# Properties predicted by machine learning for materials that may not exist (not calculations)

- In₂O₃–GeO₂–SnO₂ glass (41.8 mol% In₂O₃, 46.8 mol% GeO₂, 11.3 mol% SnO₂): ML-r2SCAN+rVV10 (remark: a learned potential made the glass) Young's modulus 99 GPa
- amorphous Ta89Mo11 oxide: ML-r2SCAN+rVV10 (remark: a learned potential made the glass) Young's modulus 87 GPa
- amorphous Zn45Ta40Mo15 oxide: ML-r2SCAN+rVV10 (remark: a learned potential made the glass) Young's modulus 79 GPa
- Ta₂O₅-PbO glass (molar ratio 61.3:38.7): ML-r2SCAN+rVV10 (remark: a learned potential made the glass) Young's modulus 67 GPa
- amorphous Al53Si37P10 oxide: ML-r2SCAN+rVV10 (remark: a learned potential made the glass) Young's modulus 90 GPa
- C₅₂H₄₈ glass (density 1.827 g/cm³): ML-r2SCAN+rVV10 (remark: a learned potential made the glass) Young's modulus 120 GPa
- non-crystalline Ga₅₆W₃₅B₉: ML-r2SCAN (remark: a learned potential made the glass; the modulus is about 15% above a fully relaxed glass's) Young's modulus 127 GPa
- amorphous Ni65Zr28Nb7 oxide: ML-r2SCAN+rVV10 (remark: a learned potential made the glass) Young's modulus 117 GPa
- In₂O₃–SiO₂–ZnO–HfO₂ glass (29 mol% In₂O₃, 34.8 mol% SiO₂, 29.7 mol% ZnO, 6.5 mol% HfO₂): ML-r2SCAN+rVV10 (remark: a learned potential made the glass) Young's modulus 95 GPa
- non-crystalline Ni₅₀Fe₃₅B₁₅: ML-r2SCAN (remark: a learned potential made the glass; the modulus is about 15% above a fully relaxed glass's) Young's modulus 141 GPa
- MgO–Al₂O₃ glass (85.1 mol% MgO, 14.9 mol% Al₂O₃): ML-r2SCAN+rVV10 (remark: a learned potential made the glass) Young's modulus 128 GPa
- Hf₀.₈₆Si₀.₁₄O₀.₄N₁.₀₇ glass: ML-r2SCAN+rVV10 (remark: a learned potential made the glass) Young's modulus 172 GPa